Output of a DFT surrogate for materials that may not exist (not first-principles results):

When a native S interstitial in Sn2Mg10Te3Se2S3 (P1, triclinic) is calculated with an ML model of the study of a defect (r²SCAN+rVV10, against HSE06's band edges) (remark: further charges may be stable), the defect's formation energy in mid-gap, under the growth that favours it is 2.04 eV. We ran ML-r2SCAN meta-GGA on Cs2ThP2O8 (I4_1/amd, tetragonal) and found that its bulk modulus is 65 GPa. When the (11-20) surface of Th3Ni3Bi4 (R3m) is calculated with ML-BEEF-vdW, on RPBE's structures, the adsorption energy of CO by BEEF-vdW is -1.68 eV. When Ca3Si3RuPt2O15 (P-1, triclinic) is calculated with ML-r²SCAN+U+rVV10, the estimated band gap is 0.69 eV.